Estimated by a model fitted to DFT

formula; functional; remark; ideal work of separation (W_sep) [J/m2]
La(001) bonded to BaF2(111) (fluorite type); ML-predicted r2SCAN+rVV10; this method failed a lab check: a work of adhesion's change between two substrates; 0.76